Approximate values from a learned model for real and hypothetical materials (not first-principles results)

Formula, Symmetry, Functional, Result
MgTa₂Rh₃Sb₃, "Cc, monoclinic", ML-r2SCAN, m_h* 1.35 m_0
Ag₁₆InB₁₅O₃₂, "P1, triclinic", ML-r2SCAN, m_h* 8.0 m_0
Ca₇NiMo₈O₃₂, "P1, triclinic", ML-r2SCAN, m_h* 10.3 m_0
Sn₂(CN₂)ICl, "Cm, monoclinic", ML-r2SCAN, m_h* 0.64 m_0
MgBV₂O₆, "P1, triclinic", ML-r²SCAN+U, m_h* 6.6 m_0
NaBa2B17C, Cm, ML-r2SCAN, m_h* 0.51 m_0
C₆H₄BaBr₂O₅, "P1̄, triclinic", ML-r²SCAN+rVV10, m_h* 6.0 m_0
NaLi₆SbO₆, "R3̄m, rhombohedral", ML-r2SCAN, m_h* 2.30 m_0
KYCdS3, Cmcm, "ML-r²SCAN+rVV10, without spin-orbit coupling, averaged at 300 K, over all directions", mean hole effective mass m_h* 1.16 m_0
Rb₂SiAs₂, "Ibam, orthorhombic", ML-r2SCAN, m_h* 0.94 m_0
NbH₄NaSO₄, "Pna2₁, orthorhombic", ML-r2SCAN, m_h* 8.4 m_0
Mg35Mn4GeO40, Cm, "ML-r²SCAN+U, without spin-orbit coupling, averaged at 300 K, over all directions", mean hole effective mass m_h* 21.3 m_0
Cs₃Rb₂NpO₆, "C2/m, monoclinic", ML-r2SCAN, m_h* 3.5 m_0
C₂₆H₂₂Sb₂Br₆Se₄, "P1̄, triclinic", ML-r²SCAN+rVV10, m_h* 3.5 m_0
Li₂YPuTe₄, "P2/m, monoclinic", ML-r²SCAN+rVV10, m_h* 0.68 m_0
NaKPuBr₆, "P3̄1c, trigonal", ML-r²SCAN+rVV10, m_h* 9.5 m_0